Estimates for ideal, clean interfaces

According to ML-r²SCAN+rVV10, Th2N2Te (101) covered by YSi (001) (remark: this method failed a lab check: work of separation) has a work of separation of 1.21 J m-2. According to ML-r²SCAN+rVV10, Fm-3m Cs2TeBr6(111) on Fm-3m BaO(100) has a work of separation of 0.28 J m-2. At the ML-r²SCAN+rVV10 level, I4/mmm TaNi2(110) on P-31c Ti3O(0001) shows a work of separation of 4.71 J m-2. According to ML-r²SCAN+rVV10, the baddeleyite-type HfO2 (111)–Ni (001) interface (remark: this method failed a lab check: a work of adhesion's change between two substrates) has a work of separation of 1.66 J m-2. According to ML-r²SCAN+rVV10, TaTe4 (100) covered by Pd2Si (10-10) has a work of separation of 1.26 J m-2. According to ML-r²SCAN+rVV10, I-42m Zr3GeO8(001) on P42/mmc PtS(101) has a work of separation of 1.03 J m-2. According to ML-r²SCAN+rVV10, Pm-3m TiRe(111) on Fm-3m Li2Te(111) (remark: this method failed a lab check: work of separation) has a work of separation of 1.7 J m-2. According to ML-r²SCAN+rVV10, BaSiN2 (010) covered by rhombohedral LaAlO3 (11-20) has a work of separation of 0.72 J m-2. At the ML-r²SCAN+rVV10 level, Lu2WO6 (101) covered by YAg (110) (remark: this method failed a lab check: work of separation) shows a work of separation of 2.04 J m-2. At the ML-r²SCAN+rVV10 level, hexagonal NbN (10-12) covered by Pd4S (110) shows a work of separation of 3.98 J m-2. According to ML-r²SCAN+rVV10, Pnma IrGe(001) on P4/mmm K2PdCl4(201) (remark: this method failed a lab check: work of separation) has a work of separation of 0.48 J m-2. At the ML-r²SCAN+rVV10 level, Ge2ON2 (100) covered by Pd3P2S8 (0001) shows a work of separation of 1.15 J m-2. According to ML-r²SCAN+rVV10, the CaZrO3 (001)–Pd (001) interface (remark: this method failed a lab check: a work of adhesion's change between two substrates) has a work of separation of 1.37 J m-2. At the ML-r²SCAN+rVV10 level, the B-terminated TaB2 (0001)–Ca (111) interface (remark: this method has passed no lab check, and failed one on pairs that react) shows a work of separation of 2.96 J m-2. According to ML-r²SCAN+rVV10, BaSnO3 (100) covered by PtAs2 (110) has a work of separation of 0.99 J m-2. At the ML-r²SCAN+rVV10 level, PbSe (111) covered by Zr3Al3C5 (0001) (remark: this method failed a lab check: work of separation) shows a work of separation of 1.21 J m-2. At the ML-r²SCAN+rVV10 level, WC (10-11) covered by Li (110) shows a work of separation of 2.14 J m-2. According to ML-r²SCAN+rVV10, PtSn2 (111) covered by Pd7Se2 (001) has a work of separation of 2.18 J m-2. According to ML-r²SCAN+rVV10, LaCu2 (10-11) covered by YB6 (110) has a work of separation of 3.14 J m-2. According to ML-r²SCAN+rVV10, P63/m Nb3Se4(10-10) on F-43m CuI(110) (remark: this method failed a lab check: work of separation) has a work of separation of 0.73 J m-2. According to ML-r²SCAN+rVV10, InGaAs2 (001) [zincblende (100)] covered by ZnTe (110) has a work of separation of 0.49 J m-2. According to ML-r²SCAN+rVV10, the AlPO4 (10−12)–Au (001) interface (remark: this method failed a lab check: a work of adhesion's change between two substrates) has a work of separation of 0.39 J m-2. At the ML-r²SCAN+rVV10 level, TbMg (110) covered by Pt3Ge (112) shows a work of separation of 3.99 J m-2. At the ML-r²SCAN+rVV10 level, InSe (0001) [P-6m2] covered by K3Bi (10-10) shows a work of separation of 0.28 J m-2. At the ML-r²SCAN+rVV10 level, CuAlS2 (110) covered by Ag (100) (remark: this method failed a lab check: work of separation) shows a work of separation of 0.92 J m-2. According to ML-r²SCAN+rVV10, HoS (100) covered by cubic La (100) has a work of separation of 1.56 J m-2. At the ML-r²SCAN+rVV10 level, Pnma LaInO3(100) on I41/a BaMoO4(001) shows a work of separation of 0.91 J m-2. According to ML-r²SCAN+rVV10, CdAs2O6 (10-10) covered by BeSiN2 (010) has a work of separation of 3.58 J m-2. According to ML-r²SCAN+rVV10, HfTe2 (0001) covered by NiSi2 (110) has a work of separation of 0.39 J m-2. According to ML-r²SCAN+rVV10, ScPd3 (111) covered by NiMnSb (100) has a work of separation of 3.11 J m-2. At the ML-r²SCAN+rVV10 level, P63/mcm Hf5Si3(0001) on R-3m Ba2NF(01-12) (remark: this method failed a lab check: work of separation) shows a work of separation of 1.84 J m-2. At the ML-r²SCAN+rVV10 level, the InTaO4 (010)–La (001) interface (remark: this method failed a lab check: a work of adhesion's change between two substrates) shows a work of separation of 2.79 J m-2.